{"compound": "amorphous Si0.52Se0.38S0.1", "method": "ML-r2SCAN+D3", "remark": "a learned potential made the glass", "energy of formation per atom [eV atom⁻¹]": -0.31}
{"compound": "a-SiO2/a-HfO2 interface with Gd–W oxide interlayer (cation ratio 50:50)", "method": "ML-DFT-r2SCAN", "remark": "a learned potential made the glass; this method failed a lab check; the HfO2 is largely crystalline", "Vth shift [V]": -0.251}
{"compound": "Si2Mo3Se10", "space_group": "P63/m", "system": "at 300 K", "method": "ML-r2SCAN+rVV10", "monoisotopic lattice thermal conductivity [W/m·K]": 10.8}
{"compound": "Sr2NF", "space_group": "R-3m", "system": "at 300 K", "method": "ML-DFT-r2SCAN", "monoisotopic lattice thermal conductivity [W/m·K]": 3.15}
{"compound": "Si2Sb2H7", "space_group": "P-1", "method": "ML-DFT-r2SCAN", "ε∞": 4.54}
{"compound": "Ca2Zn4AsP3", "space_group": "P-3m1", "method": "ML-DFT-r2SCAN", "mh* [m₀]": 0.39}
{"compound": "Nb3Pt on top of ZnO(000-1)", "method": "ML-r2SCAN with HSE06 band edges", "remark": "this method failed a lab check", "electron injection barrier [eV]": 0.20}
{"compound": "amorphous tungsten oxynitride (WO1.2N1.2)", "method": "ML-DFT-r2SCAN", "remark": "a learned potential made the glass", "DC dielectric constant": 18.4}
{"compound": "RaTe2O6", "space_group": "Cmcm", "system": "(010) surface", "method": "ML-DFT-r2SCAN", "surface energy [J/m^2]": 0.61}
{"compound": "Lu3MgN", "space_group": "Pm-3m", "method": "ML-DFT-r2SCAN", "electron-phonon resistivity at 300 K [μΩ·cm]": 50}
{"compound": "Ba6TeSe3S2", "space_group": "P-3m1", "method": "ML-DFT-r2SCAN", "mean κ_lat at 300 K with no phonon–isotope scattering (r2SCAN phonon BTE) [W/m·K]": 3.18}
{"compound": "NaLi2SbBr6", "space_group": "P-1", "method": "ML-DFT-HSE06", "predicted band gap [eV]": 3.50}
{"compound": "BeGeAl2N4(102) surface", "space_group": "I-42m", "method": "ML-DFT-r2SCAN", "VBM depth below vacuum [eV]": 5.50}
{"compound": "Ca6GeAsN2(101) surface", "space_group": "P42/mnm", "method": "ML-DFT-r2SCAN", "surface energy [J/m^2]": 0.87}
{"compound": "β-Ga1.75In0.25O3/β-In0.5Al1.5O3 heterojunction, pseudomorphic on β-Al0.5Ga1.5O3(010)", "method": "an ML model of a dielectric-dependent hybrid with spin–orbit coupling", "remark": "this method failed a lab check", "ΔEv (β-In0.25Ga1.75O3 relative to β-Al1.5In0.5O3) [eV]": 0.21}
{"compound": "TaPt3 on SiGe(001)", "method": "ML-r2SCAN with HSE06 band edges", "remark": "this method failed a lab check", "electron injection barrier [eV]": 0.75}